Approximate values from a learned model for known or invented materials:

Calculations on Ca2InCo2 (space group C2/m) with ML-r2SCAN meta-GGA yield an Im ε_inter at ħω = 3 eV of 9.8.
Calculations on a neutral missing lithium atom (V_Li) in Li2GeTeSe2 (space group Cmc2_1) with ML-r2SCAN+rVV10 yield a net magnetic moment of the vacancy supercell relative to the pristine supercell of 0.358 μ_B.